Surrogate-model predictions

{"compound": "ZnS", "space_group": "F-43m", "system": "Co migration by the interstitial mechanism, zinc-blende, charge 0", "method": "ML-DFT-r2SCAN", "migration barrier [eV]": 0.39}
{"compound": "corundum Al2O3", "space_group": "R-3c", "system": "germanium hopping between interstitial positions, q = +2", "method": "ML-predicted DFT-HSE06", "migration barrier [eV]": 2.41}